Machine-learning estimates, not calculations

With estimated r²SCAN+rVV10, we obtain for a film of SrSn(010) on CuBS2(103) (remark: this method failed a lab check: work of separation) a separation work of 1.03 J m-2.

With estimated r²SCAN+rVV10, we obtain for a film of LaNi2(110) on CsBr(110) (remark: this method failed a lab check: work of separation) a separation work of 0.51 J m-2.

Calculations on a film of rhombohedral Ga2O3(01-12) on Ca2Sn(001) with estimated r²SCAN+rVV10 yield a separation work of 1.59 J m-2.

With estimated r²SCAN+rVV10, we obtain for a film of WC(10-11) on Al(100) a separation work of 3.58 J m-2.